Machine-learning estimates, not calculations

We ran estimated r²SCAN+rVV10 on the cubic iron (100)/rhombohedral NaHoS<sub>2</sub> (10-14) interface (remark: this method failed a lab check: work of separation) and found that its interfacial work of separation is 1.55 J/m².
When Pm-3m ZrRu(110) on Fd-3m LaRh2(110) is calculated with estimated r²SCAN+rVV10, the interfacial work of separation is 3.44 J/m².
We ran estimated r²SCAN+rVV10 on the orthorhombic zinc chloride (010)/tetragonal copper aluminum disulfide (110) interface and found that its interfacial work of separation is 0.71 J/m².
When the cubic ZrMo<sub>2</sub> (100)/cubic cesium (100) interface is calculated with estimated r²SCAN+rVV10, the interfacial work of separation is 0.9 J/m².
When the cubic boron arsenide (100)/cubic rubidium chloride (110) interface is calculated with estimated r²SCAN+rVV10, the interfacial work of separation is 0.31 J/m².
When R-3m PdCoO2(0001) on P42/nmc HgI2(001) is calculated with estimated r²SCAN+rVV10 (remark: this method failed a lab check: work of separation), the interfacial work of separation is 1.85 J/m².
When the cubic potassium (110)/hexagonal copper(II) sulfide (0001) interface is calculated with estimated r²SCAN+rVV10, the interfacial work of separation is 1.39 J/m².
When Pm-3m TaIr3(111) on Pm-3m LiTl(111) is calculated with estimated r²SCAN+rVV10, the interfacial work of separation is 2.8 J/m².